Q: What does ML-r²SCAN+rVV10 give for monolayer gallium(II) sulfide contacted by ruthenium(11-20)?
A: The work of separation without relaxation is 1.66 J/m².